Provenance: each value below was estimated by a machine-learned model emulating the named method, and none was calculated or measured. Some random noise has been added.

At the ML-estimated r2SCAN level, the bulk-to-interface segregation energy for Fe at an interstitial site located at the Si(001)/LaGe boundary (remark: an idealized interface) is about -1.4 eV.
[ML-estimated r2SCAN+rVV10] The work of separation for the Au(001)/C-ended tungsten carbide-type WC(0001) interface after the addition of S at a dose of 5.7e14 cm^-2 (remark: this method has passed no lab check, and failed one on pairs that react) is 0.7 J/m².
Evaluating the neutral-state binding energy for the nearest-neighbour configuration of the P-on-S substitution and one Cu atom adsorbed on the sheet in monolayer WS2 with ML-estimated HSE06 gives about 2.4 eV.
The ML-estimated HSE06 data give the defect-pair binding energy for a complex of one Au atom in an interstitial position and an extra Fe atom between lattice sites at nearest-neighbour separation in SiGe (remark: all defects neutral) as 0.79 eV.
Method: ML-estimated HSE06; property: defect-pair binding energy (all species neutral, positive for attraction); structure: the Y_La substitutional defect in the first coordination shell of an empty O lattice site in La2O3; value: 0.6 eV.
Our ML-estimated r2SCAN estimate of the segregation energy per dopant atom for the ZrC/Si(110) heterointerface hosting Be at a site normally held by Si (remark: an idealized interface) is -2.2 eV.
The short answer is that the ML-estimated HSE06 pair binding energy (neutral charge states, negative if unbound) for a single Fe atom replacing Ge adjacent to an empty Ge lattice site in SiGe, ordered as zinc blende (the real alloy is random) is 0.6 eV.
Going by ML-estimated HSE06, the defect binding energy (pair and separate parts all uncharged, positive means bound) for substitutional B and substitutional Zn on neighbouring sites in Si (Fd-3m) should be about 0.50 eV.
For Ge with Mo on the Ge sublattice sitting right next to Ti at an interstitial site, we find the ML-estimated HSE06 association energy (energy released on pairing, with all species neutral) to be 2.3 eV.
Question: For the C_Ge substitutional defect at the Os/Ge(001) interface (remark: an idealized interface), what is the segregation energy (energy change on moving the dopant from inside the semiconductor to its most stable interface site) in ML-estimated r2SCAN? Answer: -1.5 eV.
When Ag on the Si sublattice with Li on the Si sublattice as its nearest neighbour in SiGe is treated with ML-estimated HSE06, the neutral-pair binding energy (positive when the pair is more stable than its separate neutral parts) is 0.0 eV.
At the ML-estimated r2SCAN level, the segregation energy (final minus initial energy as the dopant leaves the semiconductor interior for the best interface site) for the Mo interstitial placed at the Sb-on-Si(001) interface (remark: an idealized interface) is -0.3 eV.
For Ir(111) bonded to B-ended aluminium diboride-type TiB2(0001) with Ti at a coverage of 1/4 ML in between (remark: not checked against measurements), the work of separation (relaxed separated slabs minus the joined interface, per unit area, with the impurity on its preferred side) expected from ML-estimated r2SCAN is 3.3 J/m².
The table lists the ML-estimated r2SCAN relaxed work of separation (cost per unit area of detaching the film, with the impurity on the more favourable face) for the Os(0001)/W-ended tungsten carbide-type WC(0001) interface with O at 1/4 monolayer coverage (remark: not checked against measurements) as 3.4 J/m2.
ML-estimated r2SCAN | Pt on SiGe(110) with a substitutional Al atom at the interface (remark: an idealized interface) | dopant segregation energy (best interface site relative to the semiconductor interior, negative if the interface is preferred) | -1.2 eV
